Surrogate-model predictions

ML-estimated r2SCAN+rVV10 gives a Li(100)/LiPd(10-11) junction a work per unit area to separate the interface into two free surfaces of 1.46 J m-2.

ML-estimated r2SCAN+rVV10 gives a rhombohedral LaAlO3(11-20)/Ca2Al2O5(010) junction a work per unit area to separate the interface into two free surfaces of 3.36 J m-2.

ML-estimated r2SCAN+rVV10 predicts that a PdHg(111)/Ca2Sn(100) junction (remark: this method failed a lab check: work of separation) has a work per unit area to separate the interface into two free surfaces of 2.15 J m-2.

ML-estimated r2SCAN+rVV10 gives a Ru5Si3(010)/ZrMo2(100) junction a work per unit area to separate the interface into two free surfaces of 5.14 J m-2.